Estimates from a network trained on simulations for real and hypothetical materials (not simulated directly).

Formula, Symmetry, Case, Method, Remark, (0/−1) acceptor level above the valence band [eV]
GaSe, "P63/mmc, hexagonal", substitutional Br impurity at the Se site, ML-r²SCAN+rVV10 with HSE06 band edges, further charges may be stable, 1.35
Al8SbAs7, "F-43m, cubic", substitutional Mg impurity at the Al site, ML-r²SCAN with HSE06 band edges, further charges may be stable, 0.28
VMo2TlO9, "C2/c, monoclinic", Tl antisite on the vanadium site, ML-DD-RSH-CAM, further charges may be stable, 2.48
BaWTeO5F2, P21/c, C on O's site, ML-r²SCAN with HSE06 band edges, further charges may be stable, 2.95
BaSiN2, Pbca, interstitial Si, ML-DD-RSH-CAM, further charges may be stable, 3.00
CaAl2O4, P21/c, Li on Ca's site, ML-r²SCAN with HSE06 band edges, further charges may be stable, 1.66
Cu2InBSe4, "I-4, tetragonal", substitutional Mg impurity at the Cu site, ML-DD-RSH-CAM, further charges may be stable, 2.26
Ca2GeSiN4, "I-4, tetragonal", substitutional C impurity at the N site, ML-HSE06 hybrid DFT, further charges may be stable, 1.78
AgSnSbO5, "C2/c, monoclinic", Ag vacancy, ML-r²SCAN with HSE06 band edges, further charges may be stable, 0.98
CrO3, "Ama2, orthorhombic", substitutional P impurity at the Cr site, ML-HSE06 hybrid DFT, further charges may be stable, 2.31
Na2Ga2O2SeS, "Pm, monoclinic", substitutional Li impurity at the Se site, ML-DD-RSH-CAM, further charges may be stable, 3.74
SrCa2Sn7S11, "C2/m, monoclinic", interstitial H, ML-DD-RSH-CAM, further charges may be stable, 0.61
Sr2BiScO6, "P21/c, monoclinic", substitutional N impurity at the O site, ML-DD-RSH-CAM, further charges may be stable, 3.28
Sr5Ta4O15, P-3m1, N on O's site, ML-r²SCAN with HSE06 band edges, further charges may be stable, 1.55
CdF2, "P42/mnm, tetragonal", interstitial F, ML-r²SCAN with HSE06 band edges, further charges may be stable, 1.66
BaIn2Ag3SbO7, "Pmm2, orthorhombic", Sb vacancy, ML-HSE06 hybrid DFT, further charges may be stable, 0.62